Surrogate-model predictions

| crystal | functional | remark | W_sep [J/m^2] |
|---|---|---|---|
| Fd3̄m Ti₂C(100) deposited on I4̄2d ZnSnAs₂(100) | ML-r2SCAN+rVV10 | this method failed a lab check: work of separation | 2.3 |
| Pm3̄m FeNi₃(111) deposited on P6₃/mmc WS₂(0001) | ML-r2SCAN+rVV10 | this method failed a lab check: work of separation | 1.21 |
| Im3̄m V(110) deposited on P6/mmm Li₃N(112̄0) | ML-r2SCAN+rVV10 | this method failed a lab check: work of separation | 2.89 |
| P3̄m1 TiTe₂(0001) deposited on Cmcm ZrSi(001) | ML-r2SCAN+rVV10 | - | 1.07 |
| Pd(111) bonded to ZrC(001) | ML-r2SCAN+rVV10 | this method has passed no lab check, and failed one on pairs that react | 3.17 |
| P-6m2 WC(10-10) on I41/amd Mg2NF(001) | ML-r2SCAN+rVV10 | this method failed a lab check: work of separation | 1.38 |
| P3̄m1 SnS₂(0001) deposited on Pm3̄m TlCl(110) | ML-r2SCAN+rVV10 | - | 0.32 |
| P6/mmm NbAu2(10-10) on Fddd RuGa2(111) | ML-r2SCAN+rVV10 | this method failed a lab check: work of separation | 3.54 |
| Be(0001) bonded to Na₂O(111) | ML-r2SCAN+rVV10 | this method failed a lab check: a work of adhesion's change between two substrates | 0.6 |
| Pnnm FeP₂(001) deposited on C2/c Nb₂O₅(100) | ML-r2SCAN+rVV10 | - | 1.74 |
| Cmcm ZrSi(001) deposited on Pnma BaBr₂(101) | ML-r2SCAN+rVV10 | this method failed a lab check: work of separation | 0.83 |
| Cmcm ScSi(111) deposited on P6̄m2 NbN(101̄2) | ML-r2SCAN+rVV10 | - | 2.83 |
| Pm-3m ZrRh3(100) on I-42d AgAlSe2(101) | ML-r2SCAN+rVV10 | this method failed a lab check: work of separation | 2.33 |
| P6₃/mmc Ti(0001) deposited on Fm3̄m Cu(110) | ML-r2SCAN+rVV10 | - | 4.12 |
| C2/m Ta₂Te₃(201̄) deposited on P4₂/mnm RuO₂(100) | ML-r2SCAN+rVV10 | - | 0.32 |
| P6/mmm YB₂(112̄0) deposited on P4₂/mnm Ti₂N(111) | ML-r2SCAN+rVV10 | - | 3.11 |